Surrogate-model predictions

C2/m NbTe2(10-1) on Fm-3m KI(100) | ML-predicted r2SCAN+rVV10 (remark: this method failed a lab check: work of separation) | work of separation 0.2 J/m²
Fm-3m Na2O(110) on Pm-3m LaAlO3(110) | ML-predicted r2SCAN+rVV10 | work of separation 1.6 J/m²
trigonal CaI2 (0001)/chalcopyrite AgAlTe2 (101) interface | ML-predicted r2SCAN+rVV10 | work of separation 0.2 J/m²
CuZn(110) on V-ended V3Si(001) (A15 structure) | ML-predicted r2SCAN+rVV10 (remark: this method has passed no lab check, and failed one on pairs that react) | work of separation 3.3 J/m²
rhombohedral MgAl2Se4 (0001)/hexagonal TlInS2 (0001) interface | ML-predicted r2SCAN+rVV10 | work of separation 0.2 J/m²
tetragonal PdHg (101)/cubic LaPb3 (110) interface | ML-predicted r2SCAN+rVV10 | work of separation 1.8 J/m²
antiperovskite Ti3AlC (100)/kesterite-type Cu2ZnGeTe4 (001) interface | ML-predicted r2SCAN+rVV10 (remark: this method failed a lab check: work of separation) | work of separation 2.4 J/m²
P42/mnm CoGa3(001) on Fm-3m TbTe(100) | ML-predicted r2SCAN+rVV10 | work of separation 1.6 J/m²
Pm-3m TmIn3(100) on P42/mnm MgSb2O6(100) | ML-predicted r2SCAN+rVV10 (remark: this method failed a lab check: work of separation) | work of separation 3.1 J/m²
hexagonal Co (0001)/tetragonal CuAl2 (211) interface | ML-predicted r2SCAN+rVV10 | work of separation 3.6 J/m²
orthorhombic CuSe2 (101)/MAX-phase Ti2GaN (10-11) interface | ML-predicted r2SCAN+rVV10 | work of separation 2.8 J/m²
hexagonal Nb3S4 (11-20)/trigonal Sc2C (0001) interface | ML-predicted r2SCAN+rVV10 | work of separation 2.5 J/m²